Ta<sub>3</sub>VFe<sub>4</sub>Mo<sub>4</sub> in No. 143 by ML-r2SCAN → ε<sub>2</sub>^inter(1 eV) 55.1